Estimates for ideal, clean interfaces

Zn(0001) on top of Si-terminated V<sub>3</sub>Si(111) | ML-predicted r²SCAN+rVV10 (remark: this method has passed no lab check, and failed one on pairs that react) | ideal work of separation 2.46 J m⁻²
orthorhombic YGe(010)/D0a Cu<sub>3</sub>Al(100) | ML-predicted r²SCAN+rVV10 | ideal work of separation 2.41 J m⁻²
Cmcm NiB(010) on P-6m2 InSe(0001) | ML-predicted r²SCAN+rVV10 (remark: this method failed a lab check: work of separation) | ideal work of separation 0.43 J m⁻²
α-Ti<sub>2</sub>Se(100)/trigonal SiO<sub>2</sub>(10-10) | ML-predicted r²SCAN+rVV10 (remark: this method failed a lab check: work of separation) | ideal work of separation 2.74 J m⁻²
Fm-3m Co2MnAl(100) on P-3m1 TiS2(0001) | ML-predicted r²SCAN+rVV10 (remark: this method failed a lab check: work of separation) | ideal work of separation 2.2 J m⁻²
Rh(111) on top of HfSi(111) | ML-predicted r²SCAN+rVV10 (remark: this method has passed no lab check, and failed one on pairs that react) | ideal work of separation 4.71 J m⁻²
tetragonal Mo<sub>2</sub>N(001)/cubic ScSe(100) | ML-predicted r²SCAN+rVV10 | ideal work of separation 1.73 J m⁻²
tetragonal TiAl<sub>3</sub>(001)/bct In(101) | ML-predicted r²SCAN+rVV10 | ideal work of separation 2.2 J m⁻²
hexagonal La<sub>10</sub>Si<sub>8</sub>O<sub>3</sub>(10-10)/tetragonal PdHg(110) | ML-predicted r²SCAN+rVV10 | ideal work of separation 2.05 J m⁻²
TaN(10-10) (P-62m)/MgCu2-type YNi<sub>2</sub>(110) | ML-predicted r²SCAN+rVV10 | ideal work of separation 4.24 J m⁻²
orthorhombic PdGe(101)/cubic Yb(111) | ML-predicted r²SCAN+rVV10 | ideal work of separation 2.67 J m⁻²
hexagonal YCu<sub>5</sub>(10-10)/orthorhombic SrSn(111) | ML-predicted r²SCAN+rVV10 | ideal work of separation 1.64 J m⁻²
Pm-3m TiRu(100) on C2/c Nb2O5(001) | ML-predicted r²SCAN+rVV10 (remark: this method failed a lab check: work of separation) | ideal work of separation 3.06 J m⁻²
bct In(101)/orthorhombic SrSnO<sub>3</sub>(010) | ML-predicted r²SCAN+rVV10 (remark: this method failed a lab check: work of separation) | ideal work of separation 1.24 J m⁻²
cubic TbHg(110)/tetragonal GeO<sub>2</sub>(100) | ML-predicted r²SCAN+rVV10 (remark: this method failed a lab check: work of separation) | ideal work of separation 3.18 J m⁻²
monoclinic ZnAs<sub>2</sub>(100)/monoclinic Lu<sub>2</sub>WO<sub>6</sub>(001) | ML-predicted r²SCAN+rVV10 | ideal work of separation 0.57 J m⁻²
hexagonal Nb<sub>2</sub>AlC(0001)/face-centered cubic Rh(111) | ML-predicted r²SCAN+rVV10 | ideal work of separation 6.08 J m⁻²
tetragonal YSi<sub>2</sub>(001)/hexagonal TaSi<sub>2</sub>(0001) | ML-predicted r²SCAN+rVV10 | ideal work of separation 2.79 J m⁻²
tetragonal Sn(100)/orthorhombic YCuS<sub>2</sub>(100) | ML-predicted r²SCAN+rVV10 (remark: this method failed a lab check: work of separation) | ideal work of separation 0.49 J m⁻²
Pt(001) on PbF2(110) (fluorite structure) | ML-predicted r²SCAN+rVV10 (remark: this method failed a lab check: a work of adhesion's change between two substrates) | ideal work of separation 0.7 J m⁻²
P63/mmc NiSb(10-10) on P4/mmm Ca3BN3(110) | ML-predicted r²SCAN+rVV10 (remark: this method failed a lab check: work of separation) | ideal work of separation 1.17 J m⁻²
tetragonal Ti<sub>5</sub>Se<sub>4</sub>(100)/MgCu2-type YNi<sub>2</sub>(110) | ML-predicted r²SCAN+rVV10 | ideal work of separation 1.91 J m⁻²
I41/amd Mo2N(001) on R3m NiS(10-11) | ML-predicted r²SCAN+rVV10 | ideal work of separation 2.45 J m⁻²
pyrite-type PdAs<sub>2</sub>(110)/orthorhombic CrB(021) | ML-predicted r²SCAN+rVV10 | ideal work of separation 3.11 J m⁻²
orthorhombic V<sub>2</sub>B<sub>3</sub>(010)/trigonal La<sub>2</sub>O<sub>3</sub>(01-11) | ML-predicted r²SCAN+rVV10 (remark: this method failed a lab check: work of separation) | ideal work of separation 1.5 J m⁻²
half-Heusler NbFeSb(110)/tetragonal BaTiO<sub>3</sub>(100) | ML-predicted r²SCAN+rVV10 | ideal work of separation 1.74 J m⁻²
P-31c Ti3O(10-10) on Fd-3m ZrW2(111) | ML-predicted r²SCAN+rVV10 | ideal work of separation 4.92 J m⁻²
D03 Fe<sub>3</sub>Si(111)/tetragonal CdSnP<sub>2</sub>(110) | ML-predicted r²SCAN+rVV10 (remark: this method failed a lab check: work of separation) | ideal work of separation 2.48 J m⁻²
Pm-3m ZrRh3(100) on P4/mmm Ba2Nb5O9(001) | ML-predicted r²SCAN+rVV10 | ideal work of separation 2 J m⁻²
hexagonal C(0001)/B1 LaBi(100) | ML-predicted r²SCAN+rVV10 | ideal work of separation 0.25 J m⁻²
Cmcm ScGe(001) on Pm-3m LaMg(111) | ML-predicted r²SCAN+rVV10 | ideal work of separation 1.92 J m⁻²
hexagonal AuSn(0001)/cubic HfN(100) | ML-predicted r²SCAN+rVV10 | ideal work of separation 1.91 J m⁻²